ML-r2SCAN with hybrid band edges gives an a-La<sub>2</sub>Hf<sub>2</sub>O<sub>7</sub>/4H-SiC stack (remark: a learned potential made the glass; this method failed a lab check) a conduction band offset (CBO, La<sub>2</sub>Hf<sub>2</sub>O<sub>7</sub> relative to 4H-SiC) of 0.5 eV.